# Properties predicted by machine learning for materials that may not exist

tetragonal Li3MgAg6 (space group P4mm, no. 99), (210) slab by ML-DFT (r2SCAN) -> adsorption energy of OH by r2SCAN -1.57 eV
tetragonal Zr5MoZn4 (space group P4/mmm, no. 123), (001) slab by ML-RPBE -> adsorption energy of CO by RPBE -2.91 eV